Properties predicted by machine learning for known or invented materials.

crystal; space group; theory; net magnetic moment [μB/atom]
Ba5Ga6O14; P-4m2; ML-DFT-r2SCAN; 0.000
Cr4La4Mg3NbO24; Pmm2; ML-r2SCAN+U; 0.017